Surrogate-model predictions

| Formula | Functional | Work per unit area to separate the interface into two free surfaces [J/m2] |
|---|---|---|
| P63/mmc Ti(0001) on Fm-3m HfB12(100) | estimated r2SCAN+rVV10 | 6.05 |